1. Cs3IO5 (Cmcm), F on O's site: ML-HSE06 hybrid DFT (remark: further charges may be stable) (0/+) defect level above the top of the valence band 1.77 eV
2. rhombohedral silver gallium oxide (R-3m, #166), fluorine atom occupying an oxygen lattice site (F$_\text{O}$): ML-r2SCAN with HSE06 band edges (remark: further charges may be stable) (0/+) defect level above the top of the valence band 1.98 eV
3. trigonal BaMg$_{2}$Sb$_{2}$ (P-3m1, #164), lanthanum atom occupying a barium lattice site (La$_\text{Ba}$): ML-r2SCAN+rVV10 with HSE06 band edges (remark: further charges may be stable) (0/+) defect level above the top of the valence band 1.35 eV
4. Ho2(SO4)3 (C2), F on O's site: ML-HSE06 hybrid DFT (remark: further charges may be stable; 4f levels left out) (0/+) defect level above the top of the valence band 3.50 eV
5. orthorhombic barium hydroxybromide (Pnma, #62), nitrogen atom occupying an oxygen lattice site (N$_\text{O}$): ML-r2SCAN with HSE06 band edges (remark: further charges may be stable) (0/+) defect level above the top of the valence band 2.26 eV
6. RbKTe (Pnma), Te vacancy: ML-HSE06 hybrid DFT (remark: further charges may be stable) (0/+) defect level above the top of the valence band 2.20 eV
7. tetragonal Li$_{2}$CaGeSe$_{4}$ (I-42m, #121), chromium atom occupying a germanium lattice site (Cr$_\text{Ge}$): ML-r2SCAN+rVV10 with HSE06 band edges (remark: further charges may be stable) (0/+) defect level above the top of the valence band 0.54 eV
8. monoclinic Na$_{2}$(H$_{6}$TeO$_{6}$)(SO$_{4}$) (Cc, #9), interstitial oxygen (O$_\text{i}$): ML-r2SCAN with HSE06 band edges (remark: further charges may be stable) (0/+) defect level above the top of the valence band 1.89 eV
9. trigonal Li$_{4}$Mg$_{2}$GeSe$_{2}$ (P-3m1, #164), vacancy on the lithium sublattice (V$_\text{Li}$): ML-HSE06 hybrid DFT (remark: further charges may be stable) (0/+) defect level above the top of the valence band 0.01 eV
10. monoclinic alumina (C2/m, #12), tin atom occupying an aluminum lattice site (Sn$_\text{Al}$): ML-r2SCAN with HSE06 band edges (remark: further charges may be stable) (0/+) defect level above the top of the valence band 4.90 eV
11. tetragonal CuGa$_{2}$AsTe$_{2}$ (I-4m2, #119), antisite tellurium on the arsenic sublattice (Te$_\text{As}$): ML-HSE06 hybrid DFT (remark: further charges may be stable) (0/+) defect level above the top of the valence band 0.94 eV
12. tetragonal TbSF (P4/nmm, #129), interstitial hydrogen atom (H$_\text{i}$): ML-r2SCAN with HSE06 band edges (remark: further charges may be stable; 4f levels left out) (0/+) defect level above the top of the valence band 2.13 eV
13. orthorhombic Mg$_{3}$GeO$_{4}$ (Pmn2$_{1}$, #31), interstitial germanium (Ge$_\text{i}$): ML-r2SCAN with HSE06 band edges (remark: further charges may be stable) (0/+) defect level above the top of the valence band 2.15 eV
14. tetragonal MgZn$_{3}$Se$_{4}$ (I-42m, #121), nickel atom occupying a magnesium lattice site (Ni$_\text{Mg}$): ML-r2SCAN with HSE06 band edges (remark: further charges may be stable) (0/+) defect level above the top of the valence band 0.34 eV
15. tetragonal magnesium silicon phosphide (I-42d, #122), lanthanum atom occupying a silicon lattice site (La$_\text{Si}$): ML-DD-RSH-CAM (remark: further charges may be stable) (0/+) defect level above the top of the valence band 0.70 eV
16. hexagonal zinc selenide (P6$_{3}$mc, #186), interstitial zinc (Zn$_\text{i}$): ML-HSE06 hybrid DFT (remark: further charges may be stable) (0/+) defect level above the top of the valence band 1.90 eV
17. Ag2SnGeS4 (Pmn21), N on S's site: ML-DD-RSH-CAM (remark: further charges may be stable) (0/+) defect level above the top of the valence band 0.24 eV
18. monoclinic Fe$_{2}$Si$_{2}$O$_{7}$ (P2$_{1}$/c, #14), antisite silicon on the iron sublattice (Si$_\text{Fe}$): ML-DD-RSH-CAM (remark: further charges may be stable) (0/+) defect level above the top of the valence band 4.51 eV
19. trigonal platinum disulfide (P-3m1, #164), fluorine atom occupying a sulfur lattice site (F$_\text{S}$): ML-HSE06 hybrid DFT (remark: further charges may be stable) (0/+) defect level above the top of the valence band 0.58 eV
20. monoclinic Ca$_{4}$PbS$_{5}$ (C2/m, #12), antisite calcium on the sulfur sublattice (Ca$_\text{S}$): ML-r2SCAN with HSE06 band edges (remark: further charges may be stable) (0/+) defect level above the top of the valence band 2.31 eV
21. orthorhombic ScBiTe$_{3}$ (Cmcm, #63), nitrogen atom occupying a tellurium lattice site (N$_\text{Te}$): ML-HSE06 hybrid DFT (remark: further charges may be stable) (0/+) defect level above the top of the valence band 0.01 eV
22. rhombohedral CdAl$_{4}$As$_{4}$Te (R3m, #160), vacancy on the aluminum sublattice (V$_\text{Al}$): ML-HSE06 hybrid DFT (remark: further charges may be stable) (0/+) defect level above the top of the valence band 0.29 eV
23. monoclinic CuAsO$_{4}$ (C2/m, #12), gold atom occupying an arsenic lattice site (Au$_\text{As}$): ML-HSE06 hybrid DFT (remark: further charges may be stable) (0/+) defect level above the top of the valence band 0.52 eV
24. monoclinic calcium thiocyanate (C2/c, #15), phosphorus atom occupying a sulfur lattice site (P$_\text{S}$): ML-HSE06 hybrid DFT (remark: further charges may be stable) (0/+) defect level above the top of the valence band 1.19 eV
25. olivine-type NaYGeO$_{4}$, interstitial sodium (Na$_\text{i}$): ML-r2SCAN with HSE06 band edges (remark: further charges may be stable) (0/+) defect level above the top of the valence band 5.03 eV
26. cubic Sr$_{6}$TiO$_{8}$ (Fm-3m, #225), niobium atom occupying a titanium lattice site (Nb$_\text{Ti}$): ML-DD-RSH-CAM (remark: further charges may be stable) (0/+) defect level above the top of the valence band 5.11 eV
27. orthorhombic BaSi$_{2}$O$_{2}$N$_{2}$ (Pbcn, #60), carbon atom occupying a nitrogen lattice site (C$_\text{N}$): ML-HSE06 hybrid DFT (remark: further charges may be stable) (0/+) defect level above the top of the valence band 0.64 eV
28. GaSb (P63mc), O on Sb's site: ML-r2SCAN+rVV10 with HSE06 band edges (remark: further charges may be stable) (0/+) defect level above the top of the valence band 0.14 eV
29. KGaSn2F8 (F-43m), Y on Sn's site: ML-DD-RSH-CAM (remark: further charges may be stable) (0/+) defect level above the top of the valence band 4.83 eV
30. ZnPdScF7 (C2221), F vacancy: ML-DD-RSH-CAM (remark: further charges may be stable) (0/+) defect level above the top of the valence band 4.96 eV
31. monoclinic PdSe$_{2}$O$_{5}$ (C2/c, #15), nitrogen atom occupying an oxygen lattice site (N$_\text{O}$): ML-DD-RSH-CAM (remark: further charges may be stable) (0/+) defect level above the top of the valence band 1.22 eV
32. orthorhombic CaB$_{4}$S$_{7}$ (Pmn2$_{1}$, #31), iron atom occupying a calcium lattice site (Fe$_\text{Ca}$): ML-r2SCAN with HSE06 band edges (remark: further charges may be stable) (0/+) defect level above the top of the valence band 0.44 eV